CaCu3Mg2 (No. 194) by ML-r2SCAN → reflectivity at the bottom of the spectral dip 57.9 %